Estimates, from a fitted model

Each compound, then its ML-estimated elastic constant C13 [gigapascals]
PrAgSe2: 43.5
Re10Si6Rh: 193
Mo5Al2P: 148
Cd2HAu4CoO10: 74
Mg0.99Mn0.01O2H2: 8.3
Mg0.97Mn0.03H2O2: 8.6
YGe2Ni2: 96
Co2YB2C: 130